Estimates for ideal, clean interfaces

1. body-centered cubic W (111)/trigonal Ag2BaS2 (0001) interface: surrogate r2SCAN+rVV10 (remark: this method failed a lab check: work of separation) ideal work of separation (W_sep) 2.81 J m-2